Machine-learning estimates, not calculations

According to ML-estimated HSE06, Hf interstitial migration in Ge (net charge +4) has a migration barrier of 1.49 eV.
According to surrogate r²SCAN, diffusion of the N(As)-V(As) complex in AlAs (net charge 0) has a migration barrier of 2.65 eV.
At the surrogate r²SCAN level, P interstitial migration in 4H-SiC (doubly positive) shows a migration barrier of 1.74 eV.
According to ML-estimated r²SCAN, diffusion of the F(O)-V(O) complex in tetragonal SrTiO₃ (triply positive) has a migration barrier of 0.71 eV.
According to estimated HSE06, Mo migration by the interstitial mechanism in ZnSe (F-43m) (zinc-blende, charge +3) has a migration barrier of 1.49 eV.
According to ML-r²SCAN, Si migration by the interstitial mechanism in ZnTe (F-43m) (zinc-blende, charge +4) has a migration barrier of 1.4 eV.
According to surrogate r²SCAN, diffusion of the Sr(Al)-V(Al) complex in Al has a migration barrier of 1.73 eV.
According to ML-estimated HSE06, Mo migration by the interstitial mechanism in CdTe (F-43m) (zinc-blende, charge +1) has a migration barrier of 0.88 eV.
According to ML-predicted r²SCAN, diffusion of the Pt(Si)-V(Si) complex in fluorite-type NiSi₂ has a migration barrier of 2.02 eV.
At the ML-r²SCAN level, Pd interstitial migration in fluorite-type CaF₂ (singly positive) shows a migration barrier of 1.64 eV.
According to estimated r²SCAN, diffusion of the S(O)-V(O) complex in bixbyite Sc₂O₃ (doubly positive) has a migration barrier of 1.94 eV.
At the surrogate r²SCAN level, N interstitial migration in bixbyite In₂O₃ (triply negative) shows a migration barrier of 2.02 eV.
According to ML-estimated HSE06, vanadium interstitial migration in GaSb (doubly positive) has a migration barrier of 1.26 eV.
At the surrogate HSE06 level, Si interstitial migration in tetragonal ZrO₂ (net charge 0) shows a migration barrier of 1.32 eV.
At the surrogate r²SCAN level, Ru interstitial migration in GaP (singly positive) shows a migration barrier of 0.86 eV.
At the ML-predicted r²SCAN level, N migration by the interstitial mechanism in GeO2 (P42/mnm) (rutile, charge 0) shows a migration barrier of 1.19 eV.